Surrogate-model predictions for possibly hypothetical materials (not first-principles results)

When a (101̄1)-oriented surface of Ga₃Cu₂Bi₃ (space group P6₃/mcm) is calculated with ML-RPBE, the ΔE_H (RPBE) is 0.29 eV.
We ran ML-RPBE on a (130)-oriented surface of BaPd₃Si (space group Imma) and found that its ΔE_S (RPBE) is -1.70 eV.
When the (11-24) surface of Y2Rh (space group P-6m2) is calculated with ML-r²SCAN, the hydrogen adsorption energy calculated with the r²SCAN functional is -1.01 eV.
We ran ML-RPBE on a (110)-oriented surface of PdAu₉ (space group Cmc2₁) and found that its E_ads of OH (RPBE) is 1.15 eV.
When the (100) surface of ErZrCN (space group Fm-3m) is calculated with an ML model of the study of adsorption in HSE06 (starting from r2SCAN's structures), the energy of adsorption of CH₃ from the Heyd–Scuseria–Ernzerhof (HSE06) functional is 0.52 eV.
We ran ML-r²SCAN on a (0001)-oriented surface of LaAu₉Al₄ (space group R3̄m) and found that its hydrogen adsorption energy calculated with the r²SCAN functional is -0.09 eV.
We ran an ML model of the study of adsorption in HSE06 (starting from r2SCAN's structures) on a (001)-oriented surface of Hf₂NbNi (space group P4/mmm) and found that its hybrid-DFT (HSE06) adsorption energy for *O is -3.03 eV.
We ran an ML model of the study of adsorption in HSE06 (starting from r2SCAN's structures) on a (110)-oriented surface of HoRu₂Si₂ (space group I4/mmm) and found that its hybrid-DFT (HSE06) adsorption energy for *O is -1.21 eV.
When a (111)-oriented surface of TmZn₃ (space group Pm3̄m) is calculated with ML-RPBE, the ΔE_H (RPBE) is -0.11 eV.
We ran ML-r²SCAN on a (103)-oriented surface of TiW₂B₄ (space group Immm) and found that its hydrogen adsorption energy calculated with the r²SCAN functional is -0.55 eV.
When a (112)-oriented surface of Sr₂TiGeO₆ (space group P4/mmm) is calculated with ML-RPBE, the ΔE_H (RPBE) is -0.15 eV.
We ran ML-r²SCAN on a (112)-oriented surface of Ni₂Au₂Zn₃Se (space group P4̄m2) and found that its hydrogen adsorption energy calculated with the r²SCAN functional is -0.28 eV.
We ran ML-r²SCAN on a (0001)-oriented surface of Cu₅Ge (space group P3̄m1) and found that its *CO adsorption energy ΔE from r2SCAN is -0.68 eV.
When a (0001)-oriented surface of IrCu₃ (space group P6₃/mmc) is calculated with an ML model of the study of adsorption in HSE06 (starting from r2SCAN's structures), the hybrid-DFT (HSE06) adsorption energy for *N is 0.57 eV.
When the (010) surface of Cd2GeSiN4 (space group Pmn21) is calculated with an ML model of the study of adsorption in HSE06+D4 (starting from r2SCAN's structures), the energy of adsorption of CO from the D4-corrected HSE06 hybrid functional is -0.82 eV.
We ran ML-RPBE on a (010)-oriented surface of AlCu₃Si₃Au₄ (space group P2₁/c) and found that its E_ads of OH (RPBE) is -0.70 eV.
We ran an ML model of the study of adsorption in HSE06 (starting from r2SCAN's structures) on a (011̄2)-oriented surface of CoRh₇Bi₄Sb₁₂ (space group R3̄) and found that its energy of adsorption of HCOO from the Heyd–Scuseria–Ernzerhof (HSE06) functional is -1.14 eV.
We ran an ML model of the study of adsorption in HSE06+D4 (starting from r2SCAN's structures) on a (001)-oriented surface of Au₂ZrTe₃ (space group P2₁/m) and found that its energy of adsorption of H₂O from the D4-corrected HSE06 hybrid functional is -0.35 eV.
We ran ML-RPBE on a (001)-oriented surface of GdGaO₂ (space group P2₁/m) and found that its ΔE_H (RPBE) is -0.08 eV.
We ran ML-RPBE on a (011)-oriented surface of SrV₃NSe₄ (space group Pm) and found that its E_ads of OH (RPBE) is -0.83 eV.
When a (150)-oriented surface of ordered Mg₀.₈Cd₀.₂S (space group Cmc2₁) is calculated with ML-RPBE, the ΔE_H (RPBE) is 1.66 eV.
We ran an ML model of the study of adsorption in HSE06+D4 (starting from r2SCAN's structures) on a (010)-oriented surface of Rb₂GeF₆ (space group Cc) and found that its energy of adsorption of CO from the D4-corrected HSE06 hybrid functional is -0.26 eV.
When the (110) surface of ScFe7O12 (space group Im-3) is calculated with ML-RPBE, the ΔE_H (RPBE) is -1.16 eV.
When a (101̄3)-oriented surface of TbNb₆Sn₆ (space group P6/mmm) is calculated with an ML model of the study of adsorption in HSE06+D4 (starting from r2SCAN's structures), the energy change on sulfur adsorption using the HSE06 hybrid functional with Grimme's D4 dispersion is -3.21 eV.
We ran an ML model of the study of adsorption in HSE06 (starting from r2SCAN's structures) on a (010)-oriented surface of TiRu₂ (space group Cmcm) and found that its hybrid-DFT (HSE06) adsorption energy for *H is -0.89 eV.
We ran ML-RPBE on the (201) surface of Al3Ga3Ag5Hg5 (space group Cmmm) and found that its ΔE_C (RPBE) is 3.63 eV.
When a (102)-oriented surface of SiS₂ (space group I4̄2d) is calculated with an ML model of the study of adsorption in HSE06+D4 (starting from r2SCAN's structures), the energy change on chlorine adsorption using the HSE06 hybrid functional with Grimme's D4 dispersion is -0.19 eV.
We ran an ML model of the study of adsorption in HSE06+D4 (starting from r2SCAN's structures) on a (012)-oriented surface of NiCo₃Sn₄ (space group P2₁/m) and found that its energy of adsorption of OH from the D4-corrected HSE06 hybrid functional is -0.38 eV.
When a (001)-oriented surface of KMn₂Mo₂Si₈N₁₆ (space group Cmcm) is calculated with an ML model of the study of adsorption in HSE06 (starting from r2SCAN's structures), the hybrid-DFT (HSE06) adsorption energy for *O is 2.35 eV.
When the (001) surface of Y2Ti2O7 (space group P21/m) is calculated with an ML model of the study of adsorption in HSE06+D4 (starting from r2SCAN+rVV10's structures), the energy change on sulfur adsorption using the HSE06 hybrid functional with Grimme's D4 dispersion is 0.84 eV.
We ran ML-RPBE on a (001)-oriented surface of MnNbAl₄ (space group P4/mmm) and found that its E_ads of COOH (RPBE) is -1.19 eV.
We ran ML-RPBE on a (110)-oriented surface of MnTe₁₀B₃ (space group Fm3̄m) and found that its ΔE_C (RPBE) is 3.92 eV.